# A fitted model's guesses for known or invented materials (not simulated directly)

Calculations on Ni8Ga2Cu (space group P-1) with ML-r²SCAN yield a spin polarisation at Fermi level of -56 %.
Calculations on VHf3N4 (space group P63/mmc, hexagonal) with ML-r²SCAN yield a vibrational free energy (1000 K) of -226 meV/atom.